Output of a DFT surrogate for real and hypothetical materials:

ZrCoIn [Pmma] by ML-r²SCAN+rVV10 → bulk modulus B 118 GPa
SiB5C [Cm], (20-1) facet by ML-r2SCAN meta-GGA → r²SCAN ΔE_ads(O) -1.54 eV
α-aluminum, dilute limit of Mn doping by ML-r2SCAN meta-GGA → solution energy relative to the elemental solute -0.61 eV
Im-3m Cs(110) on P3121 Te(10-10) by ML-r²SCAN+rVV10 (remark: this method failed a lab check) → ideal work of separation 0.99 J/m2